Surrogate-model predictions

With ML-predicted r2SCAN+rVV10, we obtain for rhombohedral RbLuSe2(11-20) with a hexagonal CdS(10-10) overlayer an interfacial work of separation of 0.66 J m⁻².
Calculations on orthorhombic PtO2(010) with a hexagonal ZrB2(10-11) overlayer with ML-predicted r2SCAN+rVV10 (remark: this method failed a lab check: work of separation) yield an interfacial work of separation of 4.54 J m⁻².
Calculations on hexagonal LaGa2(10-11) with a tetragonal MnAl(001) overlayer with ML-predicted r2SCAN+rVV10 yield an interfacial work of separation of 2.47 J m⁻².
With ML-predicted r2SCAN+rVV10, we obtain for rhombohedral BaNiF6(11-20) with a cubic CdS(110) overlayer an interfacial work of separation of 0.42 J m⁻².
Calculations on tetragonal YPO4(100) with a tetragonal MnPd(110) overlayer with ML-predicted r2SCAN+rVV10 (remark: this method failed a lab check: work of separation) yield an interfacial work of separation of 0.79 J m⁻².
Calculations on rhombohedral Sr3V2O8(01-12) with a hexagonal Er(0001) overlayer with ML-predicted r2SCAN+rVV10 (remark: this method failed a lab check: work of separation) yield an interfacial work of separation of 1.62 J m⁻².
With ML-predicted r2SCAN+rVV10, we obtain for P63/m Nb3S4(10-10) on P4/mcc TaTe4(100) an interfacial work of separation of 1.01 J m⁻².
Calculations on rhombohedral Ge4As2Te7(0001) with a cubic BaSnO3(100) overlayer with ML-predicted r2SCAN+rVV10 yield an interfacial work of separation of 0.51 J m⁻².
With ML-predicted r2SCAN+rVV10, we obtain for cubic ScS(100) with a tetragonal WB(001) overlayer an interfacial work of separation of 2.12 J m⁻².
Calculations on tetragonal TbPO4(100) with an orthorhombic PtSi(100) overlayer with ML-predicted r2SCAN+rVV10 (remark: this method failed a lab check: work of separation) yield an interfacial work of separation of 1.3 J m⁻².
With ML-predicted r2SCAN+rVV10, we obtain for hexagonal Nb3Te4(10-10) with a tetragonal Cr5B3(001) overlayer an interfacial work of separation of 2.84 J m⁻².
Calculations on Fm-3m Ca(111) on P213 RhSi(111) with ML-predicted r2SCAN+rVV10 yield an interfacial work of separation of 3.15 J m⁻².
Calculations on tetragonal ZrO2(101) with a trigonal CaCd2P2(0001) overlayer with ML-predicted r2SCAN+rVV10 yield an interfacial work of separation of 0.69 J m⁻².
With ML-predicted r2SCAN+rVV10, we obtain for tetragonal Na4OI2(001) with a cubic LaSb(100) overlayer (remark: this method failed a lab check: work of separation) an interfacial work of separation of 0.54 J m⁻².
Calculations on orthorhombic MoO3(100) with a tetragonal K2HgO2(001) overlayer with ML-predicted r2SCAN+rVV10 yield an interfacial work of separation of 0.49 J m⁻².
Calculations on tetragonal MgGeAs2(001) with a hexagonal Ru2B3(10-11) overlayer with ML-predicted r2SCAN+rVV10 (remark: this method failed a lab check: work of separation) yield an interfacial work of separation of 2.26 J m⁻².
Calculations on tetragonal Ti5Se4(110) with a cubic FeCo(110) overlayer with ML-predicted r2SCAN+rVV10 yield an interfacial work of separation of 2.19 J m⁻².
With ML-predicted r2SCAN+rVV10, we obtain for rhombohedral SrZrN2(10-14) with an orthorhombic Pt2Ge3(201) overlayer (remark: this method failed a lab check: work of separation) an interfacial work of separation of 1.48 J m⁻².
With ML-predicted r2SCAN+rVV10, we obtain for a film of Zr(0001) on MoO2(−101) (remark: this method has passed no lab check, and failed one on pairs that react) an interfacial work of separation of 3.96 J m⁻².
With ML-predicted r2SCAN+rVV10, we obtain for rhombohedral MoB2(10-11) with a hexagonal Re(0001) overlayer an interfacial work of separation of 5.22 J m⁻².
With ML-predicted r2SCAN+rVV10, we obtain for Pm-3m SmRh(111) on I222 Ag2BaSnS4(100) (remark: this method failed a lab check: work of separation) an interfacial work of separation of 2.33 J m⁻².
Calculations on cubic YPt2(110) with an orthorhombic LaRh(010) overlayer with ML-predicted r2SCAN+rVV10 yield an interfacial work of separation of 2.67 J m⁻².
Calculations on Pm-3m LaMg(110) on P31c Si3N4(10-10) with ML-predicted r2SCAN+rVV10 (remark: this method failed a lab check: work of separation) yield an interfacial work of separation of 2.97 J m⁻².
Calculations on orthorhombic Sr3Sn2O7(100) with a cubic TiPtGe(100) overlayer with ML-predicted r2SCAN+rVV10 yield an interfacial work of separation of 1.95 J m⁻².